A fitted model's guesses for possibly hypothetical materials:

formula	space group	method	estimated bandgap [eV]
PbSnI4N8	No. 8	ML-HSE06	2.0
Ba2MnSi2O7	No. 1	ML-HSE06	4.4